These calculated values have been blurred a little, so none is exact

Calculations on Al on Zn's site next to Mg on Zn's site in wurtzite ZnO with approximate HSE06 yield a binding energy for all-neutral constituents of -0.02 eV.
Calculations on Be at a site normally held by Ga next to interstitial F in wurtzite GaN (space group P63mc) with approximate HSE06 (remark: Be_Ga–F_i can rearrange into a lower defect; F_i can rearrange into a lower defect) yield a neutral binding energy of 2.55 eV.
Calculations on Ge occupying one Si site with the N-on-Si substitution as its nearest neighbour in diamond cubic Si with approximate HSE06 yield a complex binding energy for total charge -1 of 0.37 eV.
With approximate HSE06, we obtain for Mg on Ti's site next to interstitial H in rutile TiO2 (space group P42/mnm) (remark: sensitive to the host's soft mode) a binding energy, neutral complex from neutral partners of 2.59 eV.
Calculations on a nearest-neighbor pair of nitrogen replacing an oxygen atom and a calcium atom occupying an aluminum site in α-Al2O3 (space group R-3c) with approximate HSE06 yield a pair binding energy at total charge 0 of 1.48 eV.
Calculations on an interstitial N atom and Hf on the Al sublattice side by side in wurtzite AlN with approximate HSE06 yield a neutral-state association energy of 4 eV.
With approximate HSE06, we obtain for interstitial C next to interstitial F in 4H-SiC (space group P63mc) (remark: the host may rearrange around C_i–F_i(0)) a charge-conserving binding energy for C_i(+1) + F_i(-1) → C_i–F_i(0) of 1.94 eV.
With approximate HSE06, we obtain for the first-neighbour pair formed by As occupying one Ge site and one Al atom in place of a host Ge atom in germanium a binding energy (positive if they attract) (between neutral defects) of 1.14 eV.
With approximate HSE06, we obtain for a N atom occupying an O site next to a P atom occupying a Si site in hafnon, HfSiO4 (remark: N_O–P_Si(-4) has rearranged away from the named sites; some electrons of N_O–P_Si(-4) may be the host's own; some electrons of P_Si(-3) may be the host's own) an energy released by the reaction N_O(-1) + P_Si(-3) → N_O–P_Si(-4) of -0.53 eV.
Calculations on an empty Si lattice site paired with a vacancy on the O sublattice at nearest-neighbour distance in sinoite (Si2N2O) with approximate HSE06 (remark: v_O–v_Si(-3) may not be converged; v_Si(-3) may not be converged; v_Si can rearrange into a lower defect) yield a binding energy (attraction positive) for v_O(0) + v_Si(-3) → v_O–v_Si(-3) of 2.3 eV.
Calculations on a fluorine atom at an interstitial site beside substitutional carbon on the oxygen sublattice in α-quartz SiO2 with approximate HSE06 (remark: C_O–F_i can rearrange into a lower defect; F_i can rearrange into a lower defect) yield a binding energy (positive if they attract) (C_O(0) + F_i(0) → C_O–F_i(0)) of 4.07 eV.
With approximate HSE06, we obtain for interstitial H beside a vacancy on the Cu site in cuprite Cu2O (remark: the host may rearrange around v_Cu(0)) a binding energy (positive if they attract) (between neutral defects) of 2.83 eV.
Calculations on the Al_Ga-Al_Ga complex in beta-Ga2O3 (space group C2/m) with approximate HSE06 yield a binding energy (positive if they attract) (Al_Ga(0) + Al_Ga(0) → Al_Ga–Al_Ga(0)) of 0.11 eV.
Calculations on a complex of a La_Sr substitution and lanthanum substituting for strontium in antiferrodistortive SrTiO3 with approximate HSE06 (remark: sensitive to the host's soft mode; the perfect host can distort, which the reference lacks) yield a binding energy with pair and constituents neutral of 0.11 eV.
Calculations on the F_O-Si_Hf complex in HfO2 (space group Pca21) with approximate HSE06 yield a binding energy (positive if they attract) (F_O(+1) + Si_Hf(-2) → F_O–Si_Hf(-1)) of 0.46 eV.
With approximate HSE06, we obtain for the H_i defect in the first coordination shell of H at an interstitial site in CuAu-I ordered InGaAs2 (space group P-4m2) (an ordered alloy) a pair binding energy at total charge 0 of 1.41 eV.